compound; symmetry; system; functional; remark; result
gadolinium nickel boride GdNi4B4; P4_2/nmc, #137; -; ML-r²SCAN; -; estimated band gap 0.00 eV
La4YMg2; R-3m; neutral Y vacancy, Y-rich; ML-r²SCAN; -; defect formation energy 1.32 eV
Si6H12MgO14P2; P-1, #2; -; ML-r2SCAN+rVV10; without LO-TO splitting; top optical phonon 3537 cm-1
amorphous (Ta2O5)0.46(ZrO2)0.387(Bi2O3)0.153; -; -; ML-r2SCAN+rVV10; a learned potential made the glass; density 7.50 g/cm³
Ba10GeRh2Se12; P63mc; Fe on Rh's site; an ML model of the study of a defect (r2SCAN, against HSE06's band edges); further charges may be stable; defect's formation energy in mid-gap, under the growth that favours it 0.34 eV
calcium yttrium rhodium oxide Ca3YRhO6; R-3c, #167; -; ML-r²SCAN; -; energy of formation -2.83 eV/atom
lead hafnium oxide PbHf2O5; Cmmm, #65; -; ML-r²SCAN; without LO-TO splitting; top optical phonon 780 cm-1
amorphous Ti63Nb28Bi9 oxide; -; -; ML-r2SCAN+rVV10; a learned potential made the glass; Young's modulus 100 GPa
amorphous (HfO2)0.5(SiO2)0.38(SrO)0.12; -; -; ML-r²SCAN; a learned potential made the glass; static dielectric constant 11.1
orthorhombic Pt3Ge2 (001) deposited on tetragonal LaCuOS (001); -; -; ML-r2SCAN+rVV10 with HSE06 band edges; this method failed a lab check; electron barrier 2.19 eV
Au(111) on LaOBr(001) (matlockite structure); -; -; ML-r2SCAN+rVV10; this method failed a lab check; work of separation 0.36 J/m²
R-3m Y2C(0001) on F-43m SiC(110); -; -; ML-r2SCAN+rVV10; this method failed a lab check; work of separation 3.27 J/m²
calcium germanide Ca2Ge; Pnma, #62; (001) face; ML-r2SCAN+rVV10; -; surface energy 0.86 J/m2
Fr2GeP2; Ibam, #72; -; ML-r2SCAN+rVV10; -; mean electron mass 0.95 m_e
amorphous (TiO2)0.742(Bi2O3)0.182(Al2O3)0.075; -; -; ML-r2SCAN+rVV10; a learned potential made the glass; formation energy -2.80 eV/atom
LiCu2AgP2S8; R3m; -; ML-r²SCAN; -; plasma frequency 1.48 eV
BAs (001) with a PdSn overlayer; -; -; ML-r2SCAN with HSE06 band edges; this method failed a lab check; electron barrier 1.39 eV
rubidium platinum silicide RbPtSi; Pnma, #62; (010) face; ML-BEEF-vdW, on RPBE's structures; -; adsorption energy of C by BEEF-vdW 3.42 eV
barium nickel plutonium oxide BaNiPuO6; P2_1/c, #14; -; ML-r2SCAN+U; without LO-TO splitting; top optical phonon 773 cm-1
zirconium selenide ZrSe2; P-3m1, #164; Ho_Zr defect; ML-HSE06; "further charges may be stable; 4f levels left out"; transition level above valence band (0/-1) 0.00 eV
CaTi2O4-type Al2MgO4; -; V_Al defect, defect formation energy minimized over growth conditions; ML-r2SCAN with HSE06 band edges; further charges may be stable; formation energy with Fermi level in mid gap -0.19 eV
Se4O9; R-3, #148; -; ML-r2SCAN and r2SCAN+rVV10; -; static permittivity 11.3
AlGaN2 (000-1) with a Hf4CuSi4 overlayer; -; -; ML-r²SCAN; -; interface energy 0.14 J/m²
Ir (001) on rock salt-type KBr (001); -; -; ML-r2SCAN+rVV10 with HSE06 band edges; -; electron barrier 2.58 eV